Rough figures, taken from calculations and perturbed at random

monoclinic HfO2 (P21/c), Ta on Hf's site next to interstitial N | approximate hybrid DFT (HSE06) (remark: Ta_Hf–N_i can rearrange into a lower defect; N_i(-3) can rearrange into a lower defect; the host may rearrange around N_i(-3); N_i can rearrange into a lower defect) | binding energy (positive if they attract) (Ta_Hf(0) + N_i(-3) → Ta_Hf–N_i(-3)) 0.32 eV
Al2O3 (C2/m), Br migration by the interstitial mechanism, θ-phase, charge +1 | approximate DFT (r2SCAN) | migration barrier (along [0 1 0]) 0.49 eV
4H-SiC (P63mc), Mg on Si's site next to vanadium (V, which isn't a vacancy) on Si's site | approximate hybrid DFT (HSE06) | binding energy (positive if they attract) (Mg_Si(-1) + vanadium_Si(+1) → Mg_Si–vanadium_Si(0)) 1.17 eV